triclinic potassium molybdenum oxide K2Mo2O7 [P-1]; ML-HSE06; estimated band gap: 5.01 eV
glassy AlLaBOx (Al:La:B = 58:22:20); ML-r²SCAN+rVV10 (remark: a learned potential made the glass); density: 3.88 g/cm³
HgMgSn2As4 [I-4]; ML-r²SCANh (remark: without LO-TO splitting); top optical phonon: 287 cm⁻¹
Ti3SiB4 [Pmmm], (100) surface; ML-r2SCAN; surface energy: 2.93 J/m²
amorphous Si35Se55Te10; ML-r²SCAN with HSE06's shift (remark: a learned potential made the glass; this method failed a lab check); estimated Tauc gap: 2.21 eV
rhombohedral Y2AsS [R-3m]; ML-r2SCAN; plasma frequency: 4.94 eV
monoclinic thallium selenide Tl2Se3 [Cc]; ML-r2SCAN; hole mass: 0.89 m_e
glassy In0.58Sn0.23Si0.11W0.08Ox; ML-r²SCAN+rVV10 (remark: a learned potential made the glass); density: 6.38 g/cm³
glassy Zr0.51Sn0.38Ba0.11Ox; ML-r²SCAN with HSE06's shift (remark: a learned potential made the glass; this method failed a lab check); estimated Tauc gap: 4.23 eV
orthorhombic silver tantalum oxide Ag5TaO4 [Pnnm], (100)-oriented surface, from the bulk band edges; ML-r2SCAN; ionization potential: 5.33 eV
InP–Zn0.9375Hg0.0625Te heterointerface, pseudomorphic on InP(001); ML-HSE06+SOC (remark: this method failed a lab check); hole barrier from the first layer into the second: -0.62 eV
monoclinic SrCa2Be6Al6N12 [P21], at T = 300 K; ML-r2SCAN; isotopically pure lattice thermal conductivity: 10.0 W/(m K)
Ga(010)/Sn-terminated Ti2SnC(0001); ML-r²SCAN+rVV10 (remark: this method failed a lab check); work of separation: 1.66 J/m²
glassy Si0.51La0.49Ox; ML-r2SCAN (remark: a learned potential made the glass); formation energy: -3.36 eV/atom
orthorhombic TiSi(001) deposited on cubic C(100); ML-r²SCAN+rVV10 (remark: this method failed a lab check); work of separation: 3.52 J/m²
tetragonal Ta3Zn intermetallic [P4/nmm], neutral V_Ta, Ta-rich; ML-r2SCAN; defect formation energy: 2.52 eV
face-centered cubic Rh, Mo in dilute solid solution; ML-r2SCAN; heat of solution from its element: -1.04 eV
cubic NdPtAl3 intermetallic [P-43m], (100)-oriented surface; ML-r2SCAN; work function: 3.78 eV
glassy Ni0.45Ca0.4N0.09In0.06; ML-r2SCAN (remark: a learned potential made the glass; the modulus is about 15% above a fully relaxed glass's); Young's modulus: 45.0 GPa
triclinic SrSb2F12 [P-1], Te_Sb; ML-HSE06 (remark: further charges may be stable); transition level above valence band (+1/0): 4.49 eV
orthorhombic aluminum bismuth selenide AlBiSe3 [Cmm2], at T = 300 K; ML-r²SCAN+rVV10; isotopically pure lattice thermal conductivity: 1.45 W/(m K)
cubic Ir [Im-3m], Co in dilute solid solution; ML-r2SCAN; heat of solution from its element: 0.08 eV
rhombohedral C6PF15 [R-3], V_F, under the most favorable growth conditions for the defect; ML-r²SCAN with HSE06 band edges (remark: further charges may be stable); formation energy with Fermi level in mid gap: 1.71 eV
tetragonal ZnSiAs2(100) grown on cubic Si(111), lattice match 2; ML-r²SCAN+rVV10 with HSE06 band edges; valence offset (film less substrate): -0.07 eV